Machine-learning estimates, not calculations

{"formula": "sapphire (Al2O3)", "case": "Li_Al-O_i complex", "xc": "estimated HSE06", "remark": "shallow levels aren't counted", "ε(-1/-2) referenced to the valence band edge [eV]": 2.45}
{"formula": "Si3N4", "sg": "P63/m", "case": "migration of interstitial Se, β-phase, charge 0", "xc": "ML-estimated HSE06", "kinetic barrier to long-range diffusion [eV]": 0.23}
{"formula": "β-Ga2O3", "sg": "C2/m", "case": "Sc in place of one Ga atom next to an O interstitial", "xc": "surrogate HSE06", "binding energy for Sc_Ga(0) + O_i(+1) → Sc_Ga–O_i(+1) [eV]": 0.3}
{"formula": "polar orthorhombic HfO2", "case": "Sc on Hf's site next to Si on O's site", "xc": "estimated HSE06", "remark": "shallow levels aren't counted", "charge transition level (+1/-1) below the conduction band minimum [eV]": 2.82}